Estimates for ideal, clean interfaces

Formula	Method	Remark	Work of separation W$_{sep}$ [J/m2]
WB$_2$(0001)/GaGeTe(0001) interface	surrogate r2SCAN+rVV10	this method failed a lab check: work of separation	1.37
Im-3m Mo(111) on P63/mmc Ti(10-10)	surrogate r2SCAN+rVV10	-	5.4
Ni$_3$Sn$_4$(100)/AuSn(10$\bar{1}$1) interface	surrogate r2SCAN+rVV10	-	2.24
Pnma SrNbO3(010) on P-3m1 Ti2O(01-11)	surrogate r2SCAN+rVV10	-	2.76
Fd-3m HfW2(110) on Pm-3m Ba3SnO(100)	surrogate r2SCAN+rVV10	-	2.25
YAg(110)/LuIr$_2$(110) interface	surrogate r2SCAN+rVV10	-	3.67
PaIr$_3$(100)/α-W(100) interface	surrogate r2SCAN+rVV10	-	5.84
Pm-3m TmTl(111) on Fd-3m Si(100)	surrogate r2SCAN+rVV10	this method failed a lab check: work of separation	2.55
hexagonal YSi$_2$(11$\bar{2}$0)/ZrNi$_3$(10$\bar{1}$0) interface	surrogate r2SCAN+rVV10	-	3.32
rhombohedral Al$_2$O$_3$(01$\bar{1}$2)/Ba$_2$HfS$_4$(001) interface	surrogate r2SCAN+rVV10	-	1.07
GaP(111)B/Na$_2$O(111) interface	surrogate r2SCAN+rVV10	-	1.27
GaAs(111)B/Nd$_2$O$_3$(0001) interface	surrogate r2SCAN+rVV10	-	0.91
NaMgF$_3$(010)/InP(110) interface	surrogate r2SCAN+rVV10	-	0.33
Ti$_2$AlN(0001)/Ba$_3$Nb$_2$O$_8$(01$\bar{1}$2) interface	surrogate r2SCAN+rVV10	this method failed a lab check: work of separation	1.26
ScAl$_3$(110)/Sr$_2$In$_2$O$_5$(100) interface	surrogate r2SCAN+rVV10	this method failed a lab check: work of separation	3.49
Ti$_3$Al(0001)/YPO$_4$(110) interface	surrogate r2SCAN+rVV10	this method failed a lab check: work of separation	1.8
Mo$_2$N(001)/PtSi(100) interface	surrogate r2SCAN+rVV10	-	3.15
GaF$_3$(10$\bar{1}$4)/CsBr(110) interface	surrogate r2SCAN+rVV10	-	0.43
I4/mcm Cr5B3(101) on Fm-3m LaH2(110)	surrogate r2SCAN+rVV10	-	2.57
TiAl(101)/Ti-terminated 312 MAX-type Ti$_3$SiC$_2$(0001) interface	surrogate r2SCAN+rVV10	this method has passed no lab check, and failed one on pairs that react	3.94
Ca$_2$Ta$_2$O$_7$(110)/cubic CdSe(110) interface	surrogate r2SCAN+rVV10	-	0.42
NbB$_2$(0001)/TaMoN(001) interface	surrogate r2SCAN+rVV10	-	3.12
WC(11$\bar{2}$0)/Hf$_3$Ge$_2$(110) interface	surrogate r2SCAN+rVV10	-	4.82
I4/mcm Fe2B(001) on Pm-3m ThRh3(100)	surrogate r2SCAN+rVV10	-	5.12
Pm-3m NbO(100) on P4/nmm CaHI(001)	surrogate r2SCAN+rVV10	this method failed a lab check: work of separation	0.58
TaSi$_2$(10$\bar{1}$0)/NbAs$_2$(001) interface	surrogate r2SCAN+rVV10	-	3.72
MnAs(10$\bar{1}$0)/ZnIn$_2$Se$_4$(001) interface	surrogate r2SCAN+rVV10	this method failed a lab check: work of separation	0.9
ZrGe$_2$(021)/TaB(001) interface	surrogate r2SCAN+rVV10	-	3.19
Fe(100)/AlN(10$\bar{1}$0) interface	surrogate r2SCAN+rVV10	this method failed a lab check: work of separation	2.08
Pt$_2$Ge(10$\bar{1}$0)/CdGeAs$_2$(110) interface	surrogate r2SCAN+rVV10	this method failed a lab check: work of separation	1.92
Ga(100)/RbTmO$_2$(10$\bar{1}$4) interface	surrogate r2SCAN+rVV10	this method failed a lab check: work of separation	0.84
AcH$_2$(111)/LiI(100) interface	surrogate r2SCAN+rVV10	this method failed a lab check: work of separation	0.46